rutile RuO2(101) on top of hexagonal MoS2(0001)
functional: ML-r²SCAN+rVV10 with HSE06 band edges
remark: this method failed a lab check
hole injection barrier: 0.6 eV